Estimates for ideal, clean interfaces

ML-predicted r²SCAN+rVV10 predicts that bcc Na(110) on top of AlB2-type YSi$_2$(10-10) has a separation work of 1.05 J m-2. ML-predicted r²SCAN+rVV10 gives C15 MgCu$_2$(110) on top of tetragonal Mo$_3$B$_2$(110) a separation work of 3.87 J m-2. ML-predicted r²SCAN+rVV10 gives fcc Ni(100) on top of γ-Bi$_2$MoO$_6$(120) (remark: this method failed a lab check: work of separation) a separation work of 1.31 J m-2. ML-predicted r²SCAN+rVV10 gives Pm-3m Ti3AlN(110) on P-3m1 Ag2F(01-11) a separation work of 3.68 J m-2. ML-predicted r²SCAN+rVV10 gives orthorhombic RuAs$_2$(001) on top of β-Zr$_2$N$_2$S(0001) a separation work of 1.58 J m-2. ML-predicted r²SCAN+rVV10 gives rhombohedral NaTmS$_2$(0001) on top of hexagonal TlInS$_2$(0001) a separation work of 0.93 J m-2. ML-predicted r²SCAN+rVV10 gives P-62m Pt2Ge(10-10) on P63/mmc Sr(0001) a separation work of 2.62 J m-2. ML-predicted r²SCAN+rVV10 gives wurtz-stannite Cu$_2$CdSiSe$_4$(110) on top of trigonal CaCd$_2$P$_2$(10-11) a separation work of 0.56 J m-2. ML-predicted r²SCAN+rVV10 gives hexagonal NbB$_2$(10-11) on top of trigonal La$_2$O$_3$(01-11) (remark: this method failed a lab check: work of separation) a separation work of 1.25 J m-2. ML-predicted r²SCAN+rVV10 gives δ-Ni$_2$Si(100) on top of bcc Ta(100) a separation work of 4.94 J m-2. ML-predicted r²SCAN+rVV10 predicts that hexagonal WSe$_2$(0001) on top of orthorhombic Bi$_2$TeO$_5$(100) has a separation work of 0.31 J m-2. ML-predicted r²SCAN+rVV10 gives rhombohedral LaCuO$_3$(11-20) on top of hexagonal Ti$_2$AlC(0001) a separation work of 7.82 J m-2. ML-predicted r²SCAN+rVV10 gives hexagonal Ti$_2$GaC(0001) on top of cubic Pd$_3$Sn(111) a separation work of 4.25 J m-2. ML-predicted r²SCAN+rVV10 predicts that CsCl-type ThTe(100) on top of cubic LuRh$_2$(110) has a separation work of 4.76 J m-2. ML-predicted r²SCAN+rVV10 predicts that orthorhombic Nb$_2$C(100) on top of rhombohedral MnTiO$_3$(0001) (remark: this method failed a lab check: work of separation) has a separation work of 2.55 J m-2. ML-predicted r²SCAN+rVV10 predicts that cubic FeNi$_3$(111) on top of SnSe(010) (Cmcm) (remark: this method failed a lab check: work of separation) has a separation work of 1.62 J m-2. ML-predicted r²SCAN+rVV10 gives cubic RuS$_2$(100) on top of α-B$_6$O(10-11) a separation work of 1.95 J m-2. ML-predicted r²SCAN+rVV10 predicts that a film of Pt2Ge(11-21) [P-62m] on LiCoO2(0001) [R-3m] (remark: this method failed a lab check: work of separation) has a separation work of 1.12 J m-2. ML-predicted r²SCAN+rVV10 predicts that orthorhombic YF$_3$(101) on top of orthorhombic La$_3$TaO$_7$(110) has a separation work of 1.16 J m-2. ML-predicted r²SCAN+rVV10 gives CoAl(110) deposited on Ti-terminated PbTiO$_3$(100) (tetragonal perovskite type) (remark: this method failed a lab check: a work of adhesion's change between two substrates) an ideal work of separation (W$_{sep}$) of 1.95 J m-2. ML-predicted r²SCAN+rVV10 gives cubic ZrRu(111) on top of tetragonal Y$_2$BiO$_2$(101) a separation work of 2.27 J m-2. ML-predicted r²SCAN+rVV10 gives orthorhombic CoGe$_2$(201) on top of orthorhombic Cs$_2$S$_3$(010) (remark: this method failed a lab check: work of separation) a separation work of 0.39 J m-2. ML-predicted r²SCAN+rVV10 predicts that Pd(001) deposited on Sr$_2$TiO$_4$(001) (K2NiF4 type) (remark: this method failed a lab check: a work of adhesion's change between two substrates) has an ideal work of separation (W$_{sep}$) of 1.2 J m-2. ML-predicted r²SCAN+rVV10 gives hexagonal MoN(10-11) on top of α-BaCu$_2$S$_2$(100) (remark: this method failed a lab check: work of separation) a separation work of 2.34 J m-2. ML-predicted r²SCAN+rVV10 gives α-V$_2$C(110) on top of orthorhombic RuP$_2$(010) (remark: this method failed a lab check: work of separation) a separation work of 4.61 J m-2. ML-predicted r²SCAN+rVV10 gives C15 YPt$_2$(110) on top of cubic CsH(110) (remark: this method failed a lab check: work of separation) a separation work of 1.46 J m-2. ML-predicted r²SCAN+rVV10 predicts that oP$_{10}$-CrB$_4$(001) on top of fcc Pd(100) has a separation work of 4.52 J m-2. ML-predicted r²SCAN+rVV10 predicts that rhombohedral SrSn$_2$As$_2$(0001) on top of hexagonal ZnS(10-10) [4H polytype] (remark: this method failed a lab check: work of separation) has a separation work of 0.37 J m-2. ML-predicted r²SCAN+rVV10 gives tetragonal PtS(101) on top of orthorhombic Ag$_2$GeO$_3$(001) a separation work of 1.5 J m-2. ML-predicted r²SCAN+rVV10 gives trigonal Ta$_2$C(01-11) on top of cubic YP(100) a separation work of 1.97 J m-2. ML-predicted r²SCAN+rVV10 predicts that rutile RuO$_2$(101) on top of hexagonal Tc(10-10) has a separation work of 3.89 J m-2. ML-predicted r²SCAN+rVV10 gives tetragonal Zr$_5$Te$_4$(110) on top of orthorhombic CaAg(111) a separation work of 1.03 J m-2.